Machine-learning estimates for known or invented materials (not calculations).

Crystal  Symmetry  System  Theory  Result
MgCdS2(11-21) slab  P32  from the bulk band edges  ML-HSE06  conduction band minimum below the vacuum level 3.82 eV
Gd2Mg2Sc3Cu2Pd3  P321  -  ML-r²SCAN  solar absorptivity of the opaque material 39.7 %